Machine-learning estimates, not calculations

HfSi$_{2}$(010)/BaSiN$_{2}$(010) junction
functional: estimated r²SCAN+rVV10
remark: this method failed a lab check: work of separation
work of separation W$_{sep}$: 0.62 J/m^2

InBi(001)/Y$_{2}$Si$_{2}$O$_{7}$(010) junction
functional: estimated r²SCAN+rVV10
remark: this method failed a lab check: work of separation
work of separation W$_{sep}$: 0.51 J/m^2

Pnnm Zr2Se(010) on P-62m Pd2Si(0001)
functional: estimated r²SCAN+rVV10
work of separation W$_{sep}$: 3.05 J/m^2

Ti$_{3}$AlC(111)/Nb$_{5}$Ge$_{3}$(101) junction
functional: estimated r²SCAN+rVV10
work of separation W$_{sep}$: 4.34 J/m^2